KSc2InS4 (P2/m)
functional: ML-r2SCAN meta-GGA
estimated band gap E_g: 0.7 eV